These calculated values have been blurred a little, so none is exact.

The conduction band offset (Pb2ZrTiO6 relative to LiF) that approximate r²SCAN+rVV10 with HSE06 band edges assigns to I4mm Pb2ZrTiO6(110) [perovskite (100)] on Fm-3m LiF(100) is about -3.71 eV.
For the BaCl2(001) [Pnma]/SrTiO3(100) [Pm-3m] heterointerface, the conduction band offset (BaCl2 relative to SrTiO3) at the approximate r²SCAN+rVV10 with HSE06 band edges level of theory is 2.68 eV.
At the approximate r²SCAN+rVV10 with HSE06 band edges level, the conduction band offset (Sr2Ta2O7 relative to Ge) for Cmcm Sr2Ta2O7(010) on Fd-3m Ge(110) is about -1.24 eV.
The predicted conduction band offset (MgPdF6 relative to SiS2) for R-3 MgPdF6(01-12) on Ibam SiS2(100), using approximate r²SCAN+rVV10 with HSE06 band edges, is about -3.19 eV.
Note that the approximate r²SCAN+rVV10 with HSE06 band edges conduction band offset (GaP relative to Pb2O3) for the GaP(110) [F-43m]/Pb2O3(100) [P2_1/c] heterointerface is 0.25 eV.
As for Pbcm PbO(100) on Pmmm KAuO2(011), the conduction band offset (PbO relative to KAuO2) with approximate r²SCAN+rVV10 with HSE06 band edges comes out at 0.32 eV.
Density functional theory with approximate r²SCAN+rVV10 with HSE06 band edges puts the conduction band offset (La2SiO5 relative to MgCN2) for P21/c La2SiO5(100) on R-3m MgCN2(11-20) at about -0.06 eV.
In this work, the conduction band offset (Si3N4 relative to GdScO3) for the Si3N4(10-10) [P6_3/m]/GdScO3(001) [Pnma] heterointerface (remark: 4f levels left out) at the approximate r²SCAN+rVV10 with HSE06 band edges level is about 0.96 eV.
The approximate r²SCAN+rVV10 with HSE06 band edges value of the conduction band offset (La2SiO5 relative to La3TaO7) for the La2SiO5(100) [P2_1/c]/La3TaO7(110) [Cmcm] heterointerface is 0.34 eV.
Method: approximate r²SCAN+rVV10 with HSE06 band edges; property: conduction band offset (GaSb relative to GeTe); structure: F-43m GaSb(110) on R3m GeTe(11-20); value: -0.51 eV.
For the BaWO4(101) [I4_1/a]/ScPO4(100) [I4_1/amd] heterointerface, we find the approximate r²SCAN+rVV10 with HSE06 band edges conduction band offset (BaWO4 relative to ScPO4) to be about -1.2 eV.
For Fdd2 Ag2O3(010) on P42/nmc HfO2(001), the approximate r²SCAN+rVV10 with HSE06 band edges conduction band offset (Ag2O3 relative to HfO2) is about -3.92 eV.
With the approximate r²SCAN+rVV10 with HSE06 band edges functional, the conduction band offset (ZnAl2Se4 relative to MoS2) for I-4 ZnAl2Se4(100) on R3m MoS2(0001) works out to about 0.1 eV.
If approximate r²SCAN+rVV10 with HSE06 band edges is used for the In2O3(100) [Ia-3]/La2SiO5(100) [P2_1/c] heterointerface, the resulting conduction band offset (In2O3 relative to La2SiO5) is about -4.0 eV.
The predicted conduction band offset (TiO2 relative to Ta3I7) for the TiO2(112) [I4_1/amd]/Ta3I7(001) [Cmce] heterointerface, using approximate r²SCAN+rVV10 with HSE06 band edges, is about 0.01 eV.
Next is Fd-3m Si(100) on P63/mmc WS2(0001), where approximate r²SCAN+rVV10 with HSE06 band edges puts the conduction band offset (Si relative to WS2) at -0.10 eV.
